Surrogate-model predictions

[ML-DFT (r2SCAN)] Ru5Ga6 intermetallic (Immm), (0 1 1)-oriented surface: WF = 4.5 eV
[ML-r²SCAN with HSE06 band edges] ScRu on AlGaN2(10-10) (remark: this method failed a lab check): n-SBH = 1.7 eV
[ML-DFT (r2SCAN)] IrSn2 intermetallic (I4/mcm), (1 1 0)-oriented surface: surface energy per unit area = 0.8 J m⁻²
[ML-DFT (r2SCAN)] Pd5B2/4H-SiC(000-1): interfacial energy per unit area (γ_int) = 1.3 J m⁻²